ML-r²SCAN+rVV10 gives non-crystalline Si–Mg–O–N (23.7 at.% Si, 17.1 at.% Mg, 48.5 at.% O and 10.7 at.% N) (remark: a learned potential made the glass) a formation energy of -2.62 eV/atom.

ML-r²SCAN+rVV10 predicts that non-crystalline La–Y–Zr–Ba–O (15 at.% La, 10.3 at.% Y, 8.3 at.% Zr, 5.9 at.% Ba and 60.5 at.% O) (remark: a learned potential made the glass) has a formation energy of -3.65 eV/atom.